compound  theory  remark  ΔE<sub>f</sub> [eV per atom]
a-(La<sub>2</sub>O<sub>3</sub>)<sub>0.645</sub>(Al<sub>2</sub>O<sub>3</sub>)<sub>0.224</sub>(ZrO<sub>2</sub>)<sub>0.131</sub>  ML-r2SCAN+rVV10  a learned potential made the glass  -3.61